# Machine-learning estimates for possibly hypothetical materials (not simulated directly)

[ML-HSE06] Ag2NiSCl2 (Cmc21): estimated band-gap energy = 2.4 eV
[ML-r²SCAN+rVV10] C13H20N2O (P-1, triclinic): G-modulus = 6 GPa
[ML-r²SCAN] crystalline Ca3Sc on amorphous HfSiO4 (remark: a learned potential made the glass; this method failed a lab check): gate electrode EWF = 3.6 eV
[ML-r²SCAN+rVV10] film of cubic NaCl (100) on cubic Cs2PbCl6 (100) (remark: this method failed a lab check): work of separation = 0.1 J/m2
[ML-r²SCANh] Hf2TaV3Cu4B4Se24 (P-1, triclinic): static dielectric constant ε0 = 11
[ML-r²SCAN+rVV10 with HSE06 band edges] BeAl2O4 (101) (olivine type)–Tl (0001) interface: electron injection barrier = 4.3 eV
[ML-r²SCAN] LiMnH3 (Pmmn): ΔHf = -0.2 eV atom⁻¹
[ML-r²SCAN] Si0.53Ta0.29Sc0.18O2.06 glass (remark: a learned potential made the glass): estimated E_gap (incl. tail states) = 4.0 eV